Estimates, from a fitted model

For each compound: ML-estimated bulk modulus [gigapascals]; ML-estimated thermal conductivity [W/(m K)]
O<sub>17</sub>P<sub>8</sub>Pd<sub>9</sub> | 43 5.5
Sc4Bi2O9 | 120 2.98
NaSbS<sub>3</sub> | 22 1.23
MnO<sub>20</sub>Pr<sub>12</sub> | 130 2.14
Al2Mo2C | 170 13.4
V<sub>3</sub>Mn | 170 28.4
Cr7B3 | 270 30.6
Tl<sub>2</sub>Pt<sub>3</sub>S<sub>4</sub> (space group Fmmm) | 39 2.49
MnSnIr<sub>0.65</sub>Rh<sub>0.35</sub> | 120 8.6
Zn<sub>3</sub>Ga | 73 74
LaPt<sub>1.11</sub>Si<sub>0.89</sub> | 130 6.0
PtGa<sub>2</sub>S<sub>4</sub> | 40 5.8
Zn3Bi2PtO8 | 110 1.58
Ni0.392Mg0.098Fe0.483Ti0.027O (space group Fm-3m) | 170 5.3
Ti2AlO | 150 22.7
SrYb<sub>2</sub>Al<sub>2</sub>S<sub>7</sub> | 53 1.20
La6Rh6Co3Fe2O24 | 160 2.66
nickel(II) bromate | 32 2.98
SmMn | 47 4.70
PdAs3 | 100 11.2
NaVFe2ZnS7 | 41 1.86
AlBCa | 75 27.2
Rb<sub>2</sub>Si<sub>2</sub>Se<sub>5</sub> | 15 0.84
strontium chlorate | 29 1.69
Sr<sub>2</sub>Ba<sub>2</sub>Sb<sub>2</sub>O | 40 0.88
PbBiSe<sub>2</sub>Cl | 38 0.53
NaV(AlO<sub>3</sub>)<sub>2</sub> | 100 4.13
Ga<sub>2</sub>Cd<sub>0.75</sub>Ba<sub>0.25</sub>Se<sub>4</sub> | 39 1.02
HfV<sub>2</sub>SeO<sub>9</sub> | 48 2.53
Ce<sub>0.83</sub>Eu<sub>0.17</sub>O<sub>1.925</sub> (space group Fm-3m) | 190 6.3
SrMgZnN2 | 100 3.96
IrBr<sub>2</sub>O | 34 2.75